Provenance: each value below was estimated by a machine-learned model emulating the named method, and none was calculated or measured. Some random noise has been added.

With the ML-estimated HSE06 functional, the binding energy (positive if they attract) (between neutral defects) for the calcium-zirconium pair (Ca_Ge–Zr_Ge) in diamond-cubic Ge works out to 2.1 eV.
Note that the ML-estimated HSE06 attachment energy (one extra neutral interstitial joining a neutral cluster, positive if bound) for the Pd interstitial added to the dopant-decorated vacancy Mg4V in diamond-cubic Ge (Fd3̄m) is 2.6 eV.
We report the ML-estimated HSE06 pairing energy (neutral defects, positive means attraction) for the Hf-Li pair (Hf(Si)–Li(Ge)) in zinc-blende SiGe (ordered arrangement of the alloy atoms) as 2.9 eV.
Next is the complex formed by a Li interstitial and a Cu interstitial (Liᵢ–Cuᵢ) in zinc-blende SiGe (ordered alloy structure), where ML-estimated HSE06 puts the binding energy of the complex (positive = bound) for neutral defects at about 0.67 eV.
This section concerns interstitial Ti next to interstitial Zr in diamond-cubic Ge (Fd-3m), whose binding energy (positive if they attract) (between neutral defects) in ML-estimated HSE06 is 1.5 eV.
The ML-estimated HSE06 prediction for the pairing energy (energy released on pairing) for neutral defects of the Al_i–Ni_Si center in zinc-blende Si0.5Ge0.5 (atomically ordered alloy) is 2.7 eV.
For Sr on Si's site next to Sr on Si's site in diamond cubic Si (Fd-3m), the binding energy (positive if they attract) (between neutral defects) at the ML-estimated HSE06 level of theory is 1.9 eV.
Q: What is the ML-estimated HSE06 binding energy Eb (positive if bound) for neutral pair from neutral constituents for a Na_i-Ru_Si pair in Si? A: about 1.43 eV.
